Estimates, from a fitted model

For each compound: ML-estimated band gap [eV]; ML-estimated total thermal conductivity [W/(cm K)]; ML-estimated volume per atom [Å³]; ML-estimated Debye temperature θ_D [K]; ML-estimated hardness [GPa]
Zn3WN4: 2.73, 0.108, 12.40, 427, 9
Sn0.42Pb0.58S: 0.99, 0.0051, 25.3, 201, 0.63
Nb0.9Fe0.1PbO3: 2.36, 0.0129, 13.75, 323, 4.6
CrAg17Ge2Se2S12: 1.05, 0.00305, 20.6, 174, 1.1
Al0.39Ga0.61P: 2.36, 0.285, 20.4, 458, 8.0
ZrS0.54Se1.46: 1.24, 0.053, 24.4, 230, 2.0
K2PbI6: 1.85, 0.00383, 43.1, 102, 0.48
S0.98Pb0.02O [C2/c, No. 15]: 2.88, 0.0291, 18.76, 216, 1.8
NdBiSSeO: 0.57, 0.0124, 22.8, 217, 2.2
Cs1.8Rb0.2InAgCl6 [Fm-3m, No. 225]: 3.47, 0.0059, 29.2, 178, 1.1
Ge0.84Se0.16 [Fd-3m, No. 227]: 0.63, 0.0258, 22.2, 289, 4.4
Mn0.98Zn0.02O: 3.81, 0.069, 11.05, 507, 4.5
P2Rh0.25Cu0.75 [P21/c]: 1.01, 0.055, 15.75, 486, 9
K3Na9P4S16: 3.69, 0.0107, 23.2, 255, 1.3
GdKCdTe3 [Cmcm]: 2.00, 0.0084, 34.4, 150, 1.2
K17Be2Ga3As10: 1.16, 0.0100, 31.0, 205, 1.7